Surrogate-model predictions

surrogate HSE06 predicts that a single Re atom replacing Hf immediately neighbouring a single S atom replacing O in monoclinic HfO2 in P21/c (remark: shallow levels aren't counted) has a thermodynamic charge transition level (-2/-3) from the valence band of 5.57 eV. surrogate HSE06 predicts that Zn on C's site next to interstitial F in 4H-SiC in P63mc has a fixed-charge binding energy for Zn_C(0) + F_i(-1) → Zn_C–F_i(-1) of 1.45 eV.